ML-DFT (r2SCAN) predicts that CaY2Co4Al2 [Pmc21] has an A<sub>U</sub> of 0.6.

ML-DFT (r2SCAN) gives Mg<sub>2</sub>S<sub>4</sub>Sn [#62] an A<sub>U</sub> of 0.25.